AgCdP in F-43m by ML-r2SCAN → estimated bandgap energy 0.00 eV
CuInSe2(110) with a Bi2Ir2O7(111) overlayer by ML-r²SCAN+rVV10 with HSE06 band edges (remark: this method failed a lab check) → n-type Schottky barrier -0.04 eV
tetragonal Ca4Al3CuB2Rh6 in P4/mmm by ML-r2SCAN → E_form -0.68 eV/atom
orthorhombic BaLa2VN4 in Cmcm by ML-r2SCAN → K0 107 GPa
orthorhombic Ni3As2 (trinickel diarsenide) in Ibam by ML-HSE06 → estimated bandgap energy 0.00 eV
tetragonal YVO4 (yttrium vanadate) in I41/a by ML-r2SCAN → estimated bandgap energy 3.14 eV
Hf2ZrGa3Fe18B12 in P6/mmm by ML-r2SCAN → ħω_p 2.00 eV
NiSi(111) with a Sb2Te(0001) overlayer, fit 4 by ML-r²SCAN+rVV10 (remark: this method failed a lab check) → W_sep 1.46 J m-2
tetragonal TmNi2P2 in I4/mmm, (103) face by an ML model of the study of adsorption in HSE06+D4 (starting from r²SCAN's structures) → HSE06-D4 adsorption energy of OH -1.12 eV
spinel lithium orthomolybdate by ML-r2SCAN → optical dielectric constant calculated with r2SCAN 3.41
a-WBOxNy (W:B = 79:21, O:N = 36:64) by ML-r²SCAN+rVV10 (remark: a learned potential made the glass) → density 7.88 g/cm^3
amorphous Al75Hf17Nb8 oxide by ML-r²SCAN+rVV10 (remark: a learned potential made the glass) → density 4.75 g/cm^3